Surrogate-model predictions for known or invented materials (not simulated directly)

- P-421c Pd4S(001) on P4/nmm SrHCl(001): ML-r²SCAN+rVV10 with HSE06 band edges (remark: this method failed a lab check) Schottky barrier Φ_n 2.3 eV
- hexagonal VB2(10-11)/cubic CeO2(111) contact: ML-r²SCAN+rVV10 with HSE06 band edges (remark: this method failed a lab check) Schottky barrier Φ_n 0.7 eV